- crystalline Zr3HfC4/Al2O3 interface, with 7 O/nm² at the interface: ML-DFT (r2SCAN) (remark: a learned potential made the glass; this method failed a lab check) effective work function 4.2 eV
- OsMn/Al2O3 interface, with 7 O/nm² at the interface: ML-DFT (r2SCAN) (remark: a learned potential made the glass; this method failed a lab check) effective work function 5.5 eV
- Ni3Nb/HfSiO4 interface: ML-DFT (r2SCAN) (remark: a learned potential made the glass; this method failed a lab check) effective work function 4.4 eV
- Bi3Sn/SiO2 interface: ML-DFT (r2SCAN) (remark: a learned potential made the glass; this method failed a lab check) effective work function 4.1 eV
- crystalline Cr3Be/ZrO2 interface: ML-DFT (r2SCAN) (remark: a learned potential made the glass; this method failed a lab check) effective work function 3.9 eV
- Ru3Ta/HfO2 interface: ML-DFT (r2SCAN) (remark: a learned potential made the glass; this method failed a lab check) effective work function 4.2 eV
- crystalline NbYC2/Al2O3 interface: ML-DFT (r2SCAN) (remark: a learned potential made the glass; this method failed a lab check) effective work function 3.7 eV
- crystalline NbC/Al2O3 interface, with 7 O/nm² at the interface: ML-DFT (r2SCAN) (remark: a learned potential made the glass; this method failed a lab check) effective work function 4.6 eV
- TiLa/HfO2 interface: ML-DFT (r2SCAN) (remark: a learned potential made the glass; this method failed a lab check) effective work function 3.3 eV
- crystalline NbTaC2 on amorphous Al2O3 with 7 O/nm² between them: ML-DFT (r2SCAN) (remark: a learned potential made the glass; this method failed a lab check) effective work function 4.5 eV
- crystalline TiCoC2 on amorphous SiO2: ML-DFT (r2SCAN) (remark: a learned potential made the glass; this method failed a lab check) effective work function 4.3 eV
- crystalline W3Os/ZrO2 interface: ML-DFT (r2SCAN) (remark: a learned potential made the glass; this method failed a lab check) effective work function 4.2 eV